Approximate values from a learned model for real and hypothetical materials:

With ML-DFT (r2SCAN), we obtain for Ca3MgFeWO10 (P-1) a phonon cut-off frequency ν$_{max}$ of 841 cm^-1.

Calculations on amorphous Zr60P40 with ML-DFT (r2SCAN) (remark: a learned potential made the glass) yield an average bond distance of 2.968 Å.

Calculations on BaCaAuAl (F-43m) with ML-DFT (r2SCAN) yield an intensity reflection coefficient at 550 nm of 50.3 %.

With ML-r2SCAN+rVV10 shifted to the HSE06 gap, we obtain for Cl$_6$PuTl$_2$ (P$\bar{3}$1m) a theoretical maximum power conversion efficiency of a 0.5 μm thick solar cell from direct absorption of 15.0 %.